# Surrogate-model predictions (not simulated directly)

ML-r²SCAN run on (0 1 0) monoclinic TiSn11N16 surface (Pm) finished: surface energy = 1.68 J/m2
ML-HSE06 run on tetragonal ordered In0.5Ga0.5P (P-4m2), Ge at the P position (GeP) (remark: further charges may be stable) finished: transition level above valence band (0/-1) = 0.31 eV
ML-r2SCAN and r2SCAN+rVV10 run on BaSrMg2Te4 (P2/m) finished: static dielectric constant = 17.8
ML-r²SCAN run on (1 0 1) tetragonal TiNb4 surface (I4/m) finished: work function = 3.72 eV
ML-r²SCAN run on amorphous SiO2/HfO2 interface modified by an oxide layer of 75 at.% Mo and 25 at.% Al on a cation basis (remark: a learned potential made the glass; this method failed a lab check; the HfO2 is largely crystalline) finished: threshold shift = -0.076 V
ML-r2SCAN+rVV10 run on triclinic RbAtBr4 (P-1) finished: hole mass = 3.4 m_e
ML-r²SCAN run on monoclinic CoPd6Cu (C2/m) finished: plasma frequency = 4.67 eV
ML-HSE06 on a learned potential's paths run on orthorhombic K2CuP (Cmcm), V_K migration, ion charge: 2, path: the easiest finished: migration barrier = 0.22 eV